Machine-learning estimates, not calculations

Within estimated r2SCAN, Zr_C bound to a nearest-neighbour C vacancy, q = +1 in 3C-SiC is found to have a hopping barrier for long-range diffusion of 6.38 eV.